Approximate values: calculated results with some random noise added.

Our approximate PBE0 estimate of the metastable ε(-/2-) − E_v for V_Zr in monoclinic zirconium(IV) oxide (P21/c, #14) (remark: the host may rearrange around v_Zr(-1); v_Zr can rearrange into a lower defect) is 2.1 eV.
Next is a nearest-neighbor H_i–N_i pair in wurtzite aluminium nitride, where approximate r2SCAN puts the metastable ε(0/-) − E_v at about 4.93 eV.
In approximate PBE0, the metastable ε(5+/4+) − E_v associated with C_O in baddeleyite (zirconium(IV) oxide) (remark: the host may rearrange around C_O(+4)) is about 2.54 eV.
For a nearest-neighbor La_Sr–V_Sr pair in tetragonal strontium titanium trioxide (remark: sensitive to the host's soft mode; the perfect host can distort, which the reference lacks; La_Sr–v_Sr(+1) has rearranged away from the named sites; the host may rearrange around La_Sr–v_Sr(+1)), the metastable ε(+/0) − E_v expected from approximate HSE06 is about 0.65 eV.
The approximate HSE06 data give the metastable ε(0/-) − E_v for a nearest-neighbor Be_In–C_P pair in zincblende indium monophosphide (F-43m, #216) as about -0.20 eV.
Within approximate HSE06, the metastable ε(+/0) − E_v for Cd on Ga's site next to a vacancy of P in zinc-blende GaP (F-43m) comes to about -0.01 eV.
The predicted metastable ε(-/2-) − E_v for As on Si's site next to Mg on Si's site in α-quartz SiO2 (P3221), using approximate HSE06, is about 6.3 eV.
Approximate r2SCAN | C on O's site next to Ta on Hf's site in HfO2 (Pca21) | metastable ε(0/-) − E_v | about 1.93 eV
In this work, the metastable ε(2+/+) − E_v for a nearest-neighbor Cl_S–H_i pair in 2H-tungsten(IV) sulfide at the approximate r2SCAN level is 0.57 eV.
Question: For a nearest-neighbor C_O–C_O pair in monoclinic hafnium(IV) oxide (P21/c, #14) (remark: a level of C_O–C_O may be missing), what is the metastable ε(3-/4-) − E_v in approximate HSE06? Answer: about 4.17 eV.
For a nearest-neighbor B_Si–C_O pair in quartz (silicon(IV) oxide) (P3221, #154), the metastable ε(2+/+) − E_v at the approximate r2SCAN level of theory is -0.54 eV.
Our approximate HSE06 estimate of the metastable ε(4+/3+) − E_v for N_O in cubic scandium sesquioxide (Ia-3, #206) is about 1.46 eV.
For the metastable ε(0/-) − E_v of C on Al's site next to interstitial H in α-Al2O3 (R-3c), approximate HSE06 yields 5.33 eV.
With exchange and correlation described by approximate HSE06, the metastable ε(-/2-) − E_v for a nearest-neighbor P_Si–Si_Hf pair in hafnium(IV) silicate (I41/amd, #141) is about 6.44 eV.
Evaluating the metastable ε(+/0) − E_v for Ga on Cd's site next to Ga on Cd's site in zinc-blende CdTe (F-43m) with approximate HSE06 gives 0.8 eV.
The metastable ε(2+/+) − E_v that approximate HSE06 assigns to a nearest-neighbor Zr_Y–H_i pair in cubic yttrium sesquioxide is 5.03 eV.
Within approximate r2SCAN, the metastable ε(-/2-) − E_v for O_i in 4H-carborundum comes to about 1.5 eV.
The approximate HSE06 number for the metastable ε(3+/2+) − E_v of a nearest-neighbor V_O–H_i pair in monoclinic zirconium(IV) oxide is about 3.42 eV.
